Neither calculated nor measured, every value below is a machine-learned model's estimate of what the named method would find. Some random noise has been added.

System: a defect pair in SiGe (F-43m) with Au at a site normally held by Si next to Re substituting for Si; functional: ML-estimated HSE06; neutral binding energy (referenced to the two isolated neutral defects, positive if pairing is favoured): 0.6 eV.
We report the ML-estimated HSE06 pairing energy (isolated neutral defects minus neutral pair, positive if bound) for one Cd atom in place of a host Si atom as a nearest neighbour of the Cd_Ge substitutional defect in SiGe (F-43m) as about 1.2 eV.
If ML-estimated r2SCAN is used for interstitial Cr at the buried interface of YGa6-covered Ge(001) (remark: an idealized interface), the resulting interface segregation energy (referenced to the dopant inside the semiconductor, negative if the best interface site attracts it) is -2.0 eV.
The ML-estimated r2SCAN result for the relaxed separation work (lower of the values for leaving the impurity on the film or on the substrate) of the In(101)/lithium niobate-type LiNbO3(11-20) junction incorporating Mn at 4.9 atoms per nm² (remark: not checked against measurements) is about 0.4 J/m².
For Zr substituting for Ge adjacent to Nb on the Si sublattice in SiGe (F-43m), the binding energy (separated minus paired, all defects neutral) at the ML-estimated HSE06 level of theory is 3.0 eV.
Entry for zinc-blende InP with interstitial Mo sitting right next to the Au interstitial (remark: all defects neutral): ML-estimated HSE06 defect-pair binding energy = about 1.1 eV.
As for the Sr-on-Si substitution and an extra vanadium atom between lattice sites on neighbouring sites in silicon, the binding energy (neutral pair relative to its separate neutral parts, positive if bound) with ML-estimated HSE06 comes out at about 2.69 eV.
ML-estimated HSE06 predicts the binding energy (cost of moving the two defects far apart, all species neutral) for a single Sc interstitial and substitutional Be on the Si site side by side in SiGe (F-43m) to be about 2.15 eV.
In ML-estimated r2SCAN, the dopant segregation energy (best interface site relative to the semiconductor interior, negative if the interface is preferred) associated with the C interstitial placed at the PtSn4 (relaxed from COD 1522862)-on-Si(110) interface (remark: an idealized interface) is -1.9 eV.
